Approximate values from a learned model for possibly hypothetical materials

Sc2Se3 (001)/Cu2ZnGeSe4 (001) interface / ML-r2SCAN+rVV10 with HSE06 band edges / valence band discontinuity ΔEv (positive if higher in Sc2Se3) -0.19 eV
MgO (100)/Bi2GeO5 (110) interface / ML-r2SCAN+rVV10 with HSE06 band edges / valence band discontinuity ΔEv (positive if higher in MgO) 0.05 eV
ZnTe (100)/SrAgP (10-12) interface / ML-r2SCAN+rVV10 with HSE06 band edges / valence band discontinuity ΔEv (positive if higher in ZnTe) -0.86 eV
R-3m Ca2AsI(10-14) on Ia-3d Y3Al5O12(110) / ML-r2SCAN+rVV10 with HSE06 band edges / valence band discontinuity ΔEv (positive if higher in Ca2AsI) 3.53 eV
GdScO3 (110)/SrSi6N8 (110) interface / ML-r2SCAN+rVV10 with HSE06 band edges (remark: 4f levels left out) / valence band discontinuity ΔEv (positive if higher in GdScO3) -1.35 eV
La2Si2O7 (100)/monoclinic Ga2O3 (100) interface / ML-r2SCAN+rVV10 with HSE06 band edges / valence band discontinuity ΔEv (positive if higher in La2Si2O7) 0.39 eV
trigonal Pr2O3 (0001)/cubic SrZrO3 (100) interface / ML-r2SCAN+rVV10 with HSE06 band edges (remark: 4f levels left out) / valence band discontinuity ΔEv (positive if higher in Pr2O3) 0.06 eV
MoO3 (100)/MgTiO3 (01-12) interface / ML-r2SCAN+rVV10 with HSE06 band edges / valence band discontinuity ΔEv (positive if higher in MoO3) -1.46 eV
CeO2 (110)/TiNb3O6 (10-11) interface / ML-r2SCAN+rVV10 with HSE06 band edges / valence band discontinuity ΔEv (positive if higher in CeO2) -2.29 eV
Ge (110)/rhombohedral MoS2 (0001) interface, coincidence cell 2 / ML-r2SCAN+rVV10 with HSE06 band edges / valence band discontinuity ΔEv (positive if higher in Ge) 0.77 eV
Ag2O3 (010)/Ag2SO4 (001) interface / ML-r2SCAN+rVV10 with HSE06 band edges / valence band discontinuity ΔEv (positive if higher in Ag2O3) -0.44 eV
LaCuOS (001)/CaS (100) interface, coincidence cell 2 / ML-r2SCAN+rVV10 with HSE06 band edges / valence band discontinuity ΔEv (positive if higher in LaCuOS) 1.28 eV
CaMoO4 (001)/Ba2ZnN2 (001) interface / ML-r2SCAN+rVV10 with HSE06 band edges / valence band discontinuity ΔEv (positive if higher in CaMoO4) -4.37 eV
CaPtO3 (001)/BaMg2Bi2 (0001) interface / ML-r2SCAN+rVV10 with HSE06 band edges / valence band discontinuity ΔEv (positive if higher in CaPtO3) -2.09 eV
K2PtCl4 (001)/YNiSb (110) interface / ML-r2SCAN+rVV10 with HSE06 band edges / valence band discontinuity ΔEv (positive if higher in K2PtCl4) -2.76 eV
AlAs (110)/TeO3 (0001) interface, coincidence cell 2 / ML-r2SCAN+rVV10 with HSE06 band edges / valence band discontinuity ΔEv (positive if higher in AlAs) 2.40 eV
ZnGa2Se4 (001)/6H SiC (0001)B interface / ML-r2SCAN+rVV10 with HSE06 band edges / valence band discontinuity ΔEv (positive if higher in ZnGa2Se4) -0.23 eV
AgCoO2 (10-10)/Ba5Nb4O15 (0001) interface / ML-r2SCAN+rVV10 with HSE06 band edges / valence band discontinuity ΔEv (positive if higher in AgCoO2) 0.12 eV
Rh2O3 (100)/BaSiF6 (10-10) interface / ML-r2SCAN+rVV10 with HSE06 band edges / valence band discontinuity ΔEv (positive if higher in Rh2O3) 4.65 eV
BaCl2 (001)/Bi2MoO6 (120) interface / ML-r2SCAN+rVV10 with HSE06 band edges / valence band discontinuity ΔEv (positive if higher in BaCl2) -0.28 eV
SiS2 (010)/hexagonal MoS2 (0001) interface / ML-r2SCAN+rVV10 with HSE06 band edges / valence band discontinuity ΔEv (positive if higher in SiS2) -1.24 eV
RbBr (110)/TiO2 (110) [P4_2/mnm] interface / ML-r2SCAN+rVV10 with HSE06 band edges / valence band discontinuity ΔEv (positive if higher in RbBr) 0.51 eV
CaTe (100)/RbYS2 (0001) interface / ML-r2SCAN+rVV10 with HSE06 band edges / valence band discontinuity ΔEv (positive if higher in CaTe) -1.67 eV
AgInSe2 (110)/monoclinic Ga2O3 (100) interface / ML-r2SCAN+rVV10 with HSE06 band edges / valence band discontinuity ΔEv (positive if higher in AgInSe2) 2.52 eV